Values estimated by a neural network:

When a NbRh/Si (110) stack is calculated with ML-r2SCAN with HSE06 band edges (remark: this method failed a lab check), the Schottky barrier to the conduction band is 0.54 eV.